Calculated results with some random noise added

compound & space group & system & theory & remark & result \\
\hline
m-HfO2 & - & Lu_Hf-Ta_Hf complex & approximate HSE06 & - & energy lowering upon pairing, Lu_Hf(-1) + Ta_Hf(0) → Lu_Hf–Ta_Hf(-1) 0.06 eV \\
α-Al2O3 & - & C on Al's site & approximate HSE06 & - & 0/-1 level, VBM-referenced 4.96 eV \\
wurtzite GaN & P63mc & Al_Ga substitution paired with an As_N substitution & approximate HSE06 & - & binding energy, neutral complex from neutral partners -0.44 eV \\
Hf0.5Zr0.5O2 in hafnia's polar orthorhombic form, with Hf and Zr in alternate (001) planes & - & empty Zr lattice site as a nearest neighbour of a single Si atom replacing Hf & approximate HSE06 & Si_Hf–v_Zr(0) can rearrange into a lower defect; the host may rearrange around Si_Hf–v_Zr(0); Si_Hf–v_Zr can rearrange into a lower defect; v_Zr(0) can rearrange into a lower defect; the host may rearrange around v_Zr(0); v_Zr can rearrange into a lower defect & binding energy evaluated at the host's own trapped hole's level -0.09 eV \\
β-Ga2O3 & - & Li_i defect with a single Be atom replacing Ga as its nearest neighbour & approximate HSE06 & - & complex binding energy, Be_Ga(0) + Li_i(+1) → Be_Ga–Li_i(+1) 0.54 eV \\
hexagonal La2O3 & - & strontium replacing a lanthanum atom next to yttrium on the lanthanum site & approximate HSE06 & - & charge transition level (0/-1) below the conduction band minimum 4.57 eV \\
diamond cubic Si & Fd-3m & empty Si lattice site with the In-on-Si substitution as its nearest neighbour & approximate HSE06 & - & binding energy with the Fermi level at mid-gap 2.23 eV \\
monoclinic ZrO2 & P21/c & Al on Zr's site next to a vacancy of O & approximate HSE06 & - & ε(+2/+1) above the valence band maximum 0.91 eV \\